Estimated by a model fitted to DFT

Q: What does ML-r2SCAN+rVV10 give for the LiGa(111) [Fd-3m]/SrPd2(100) [Fd-3m] interface?
A: The work of separation per unit area is 1.87 J/m^2.